Estimated by a model fitted to DFT

We ran ML-estimated r2SCAN+rVV10 on Cu (100) on top of TmOI (001) (remark: this method failed a lab check: work of separation) and found that its work of interfacial separation is 0.6 J m-2. We ran ML-estimated r2SCAN+rVV10 on NiSi$_{2}$ (111) on top of Ge$_{4}$As$_{2}$Te$_{7}$ (0001) (remark: this method failed a lab check: work of separation) and found that its work of interfacial separation is 0.54 J m-2.